Estimates, from a fitted model

Columns: ML-estimated linear thermal expansion coefficient [10⁻⁶/K]; ML-estimated bulk modulus B [gigapascals]; ML-estimated Debye temperature [K]; ML-estimated room-temperature thermal conductivity [W/(m K)]; ML-estimated Vickers hardness [gigapascals]
Ni$_{0.09}$Ir$_{0.91}$: 7.2 330 375 70 3.22
CdAg$_{2}$GeO$_{4}$: 5.0 90 198 1.5 2.89
rubidium tetrathiophosphate (Rb$_{3}$PS$_{4}$): 34 18 169 0.9 0.91
Ni$_{2}$W: 8 250 413 43 5.5
Ga$_{5}$AgS$_{8}$: 8 49 287 1.9 3.66
TaTeO4: 7.4 71 310 2.3 6.8
Zn$_{0.97}$C$_{0.03}$: 26 73 325 65 1.30
NaAl(PtO$_{3}$)$_{2}$: 9 140 414 9 10.4
AlSi$_{0.9}$Sn$_{0.1}$Te$_{3}$: 14 29 185 1.0 1.86
Mn0.41Cr0.59Pd: 12 140 342 29 3.20
KGaTi$_{2}$O$_{6}$: 8 120 524 2.9 8.3
La$_{3}$Rb$_{9}$V$_{6}$Mo$_{2}$O$_{30}$: 18 43 278 1.3 2.88
Cd$_{2}$FeH$_{6}$: 23 59 341 1.8 2.45
Fe$_{2}$SiO$_{5}$: 8 160 602 7.5 8.9
Mo$_{0.17}$V$_{0.83}$: 8 180 386 35 3.56
BaCo$_{2}$O$_{4}$: 10 100 342 3.9 5.9
LaCS$_{3}$F (P-62c): 16 46 270 1.4 2.22
Li$_{0.28}$Mg$_{0.72}$: 34 30 415 110 0.65
Na0.94Ti0.28Ni0.72O2: 13 130 520 3.2 6.5
N$_{4}$SiZn$_{4}$: 8 170 534 6.8 10.9
Y$_{0.98}$Gd$_{0.02}$PdSb: 12 90 278 2.0 4.79
Ru2I3: 18 25 145 1.8 1.89
MnRh1.5Sc0.5O4: 6.7 190 427 5.2 8.8